Approximate values: calculated results with some random noise added.

For the F–vacancy pair moving on the O sublattice in SnO2 (stannic oxide) (P42/mnm, rutile, q = +1) (remark: The lowest form has the vacancy as far from the guest as the definition allows, so they may repel, and be kept together only by the definition; In r2SCAN, at the highest saddle, a mostly filled level lies 0.13 eV above the host's conduction edge, so with that method's gap the defect may not hold this charge there), approximate r2SCAN meta-GGA gives the top of the highest hop in which the guest moves as 2.3 eV.
The top of the highest hop in which the guest moves that approximate r2SCAN meta-GGA assigns to the Nb–vacancy pair moving on the Cu sublattice in Cu (copper) is 0.77 eV.
According to approximate HSE06 hybrid DFT, the top of the highest hop in which the guest moves for the Ca–vacancy pair moving on the Ga sublattice in GaN (gallium(III) nitride) (q = -4) (remark: The guest and the vacancy have formal charges of one sign, so they may repel, and be kept together only by the definition) equals 0.6 eV.
For the Te–vacancy pair moving on the As sublattice in GaAs (gallium(III) arsenide) (q = -2), approximate HSE06 hybrid DFT gives the top of the highest hop in which the guest moves as about 2.7 eV.
For a system consisting of C migration by the vacancy mechanism in ZrSiO4 (I41/amd, zircon-type, on O's site, paired with a vacancy of O, charge -2), the approximate HSE06 hybrid DFT top of the highest hop in which the guest moves is 4.05 eV.
With the approximate r2SCAN meta-GGA functional, the top of the highest hop in which the guest moves for the Mg–vacancy pair moving on the Ag sublattice in Ag (elemental silver) works out to about 0.5 eV.
Approximate HSE06 hybrid DFT puts the top of the highest hop in which the guest moves for the Sn–vacancy pair moving on the Ti sublattice in TiO2 (titania) (P42/mnm, rutile, q = -4) at about 2.06 eV.
Modelling the Mg–vacancy pair moving on the Ga sublattice in GaAs (gallium(III) arsenide) (q = -4) (remark: The guest and the vacancy have formal charges of one sign, so they may repel, and be kept together only by the definition; In r2SCAN a form with the empty site further from the guest, or the host further rearranged, lies up to 0.2 eV below the lowest compact form; The r2SCAN search in 216 sites also met a path whose top is at only about 1.8 eV) with approximate r2SCAN meta-GGA, one finds that the top of the highest hop in which the guest moves is 0.7 eV.
The approximate r2SCAN meta-GGA data give the top of the highest hop in which the guest moves for Zr migration by the vacancy mechanism in GaN (P63mc, wurtzite, on Ga's site, paired with a vacancy of Ga, charge -2) as about 0.76 eV.
Method: approximate HSE06 hybrid DFT; property: top of the highest hop in which the guest moves; structure: Mg migration by the vacancy mechanism in BeO (P63mc, wurtzite, on Be's site, paired with a vacancy of Be, charge -2); value: about 0.24 eV.
Approximate HSE06 hybrid DFT top of the highest hop in which the guest moves for the Fe–vacancy pair moving on the Y sublattice in YOF (yttrium oxide fluoride) (R-3m, rhombohedral, q = -3, unpaired electrons: 5): about 2.12 eV.
Approximate r2SCAN meta-GGA top of the highest hop in which the guest moves for the F–vacancy pair moving on the O sublattice in HfO2 (hafnium dioxide) (P21/c, monoclinic, q = +3) (remark: The guest and the vacancy have formal charges of one sign, so they may repel, and be kept together only by the definition): about 0.80 eV.
System: the Mn–vacancy pair moving on the Ta sublattice in TaC (tantalum monocarbide) (Fm-3m, rock-salt) (remark: The lowest form has the vacancy as far from the guest as the definition allows, so they may repel, and be kept together only by the definition); functional: approximate r2SCAN meta-GGA; top of the highest hop in which the guest moves: 1.8 eV.
The approximate HSE06 hybrid DFT top of the highest hop in which the guest moves for the In–vacancy pair moving on the Cd sublattice in CdTe (cadmium(II) telluride) (q = -1) is about 1.8 eV.
The approximate HSE06 hybrid DFT top of the highest hop in which the guest moves for the Ca–vacancy pair moving on the Zn sublattice in ZnTe (zinc telluride) (q = -2) is 0.21 eV.
For reference, the approximate r2SCAN meta-GGA top of the highest hop in which the guest moves for the Al–vacancy pair moving on the Ag sublattice in Ag (elemental silver) is 0.22 eV.
Here the top of the highest hop in which the guest moves for Ga migration by the vacancy mechanism in BAs (F-43m, zinc-blende, on B's site, paired with a vacancy of B, charge -3) (remark: The r2SCAN search in 216 sites also met a path whose top is at only about 3.4 eV) is given by approximate HSE06 hybrid DFT as 1.6 eV.
